Values estimated by a neural network for materials that may not exist.

[ML-r²SCAN] Si41Ge39 (space group P-4, tetragonal): cohesive energy = 4.3 eV/atom
[ML-r²SCAN] K3Cs(SeO3)2 (space group P-3m1, trigonal): hole mass (along c) = 4 m_e
[ML-r²SCAN] Ag3ZnS2 (space group C2/c): daylight through a 10 nm film = 54 %
[ML-r²SCAN] La4V2Ir5Pt2 (space group Imma, orthorhombic): states at Fermi level with spin-orbit coupling = 0.64 per eV per atom
[ML-r2SCAN+rVV10 shifted to the HSE06 gap] LiUO3Cl (space group P21/m, monoclinic): onset of direct absorption at 10 per μm = 4.0 eV
[ML-r2SCAN+rVV10] Immm Ti3B4(001) on Fddd TiSi2(111): contact potential = -0.8 eV
[ML-r²SCAN] TiSnPo2 (space group P3m1, trigonal): highest plasma frequency = 2.1 eV
[ML-r²SCAN] Ti5CuGa4 (space group R-3m): reflectance (450 nm) = 48 %
[ML-HSE] Ba7Ti(BO3)6 (space group R-3), O vacancy (remark: further charges may be stable): transition level below conduction band (0/-1) = 0.4 eV
[ML-r2SCAN+U] Ra2Cu2VF12 (space group P-1, triclinic): formation energy with spin-orbit coupling = -3.1 eV/atom
[ML-r2SCAN shifted to the HSE06 gap] H4PbO4 (space group Cmcm): refractive index at 589 nm (along c) = 1.9
[ML-r2SCAN+rVV10] Pb(001) on GeO2(100) (rutile structure) (remark: this method failed a lab check): contact angle = 94 degrees